crystal, functional, remark, ΔE_form [eV/atom]
a-Ge17As22Se61 (at.%), ML-r²SCAN+D3, a learned potential made the glass, -0.10
a-Si0.51Y0.49O1.088N0.444, ML-DFT-r2SCAN, a learned potential made the glass, -2.79
amorphous Si73Ta27 oxynitride with 28% N, ML-DFT-r2SCAN, a learned potential made the glass, -2.29
amorphous Ga17Se8S75, ML-r²SCAN+D3, a learned potential made the glass, -0.18
a-Si13As7Te80 (at.%), ML-r²SCAN+D3, a learned potential made the glass, 0.08
a-(Al2O3)0.471(SiO2)0.353(MgO)0.176, ML-DFT-r2SCAN, a learned potential made the glass, -3.05
a-(SiO2)0.92(MgO)0.08, ML-DFT-r2SCAN, a learned potential made the glass, -2.91
a-Ge11As49Te40 (at.%), ML-r²SCAN+D3, a learned potential made the glass, 0.11
a-Sr0.57Si0.36Ti0.07O0.92N0.34, ML-DFT-r2SCAN, a learned potential made the glass, -2.64
amorphous S69Y31 oxynitride with 37% N, ML-DFT-r2SCAN, a learned potential made the glass, -2.01
a-Ge17Si10As15Sb58 (at.%), ML-r²SCAN+D3, a learned potential made the glass, 0.01
a-(SiO2)0.592(Ta2O5)0.184(Al2O3)0.132(SrO)0.092, ML-DFT-r2SCAN, a learned potential made the glass, -3.00
a-La0.82Si0.18O1.363N0.151, ML-DFT-r2SCAN, a learned potential made the glass, -3.21
a-(SiO2)0.702(Al2O3)0.17(TiO2)0.129, ML-DFT-r2SCAN, a learned potential made the glass, -2.98
a-Si0.93Mg0.07O1.761N0.112, ML-DFT-r2SCAN, a learned potential made the glass, -2.77
amorphous As67Mg20Al13 oxide, ML-DFT-r2SCAN, a learned potential made the glass, -2.24